Estimates, from a fitted model

The ML-estimated Debye temperature θ_D characteristic of Ta0.3Ti0.7 (Im-3m) is 187 K.
Importantly, the ML-estimated Debye temperature of LiSi4Pd5 is 340 kelvins.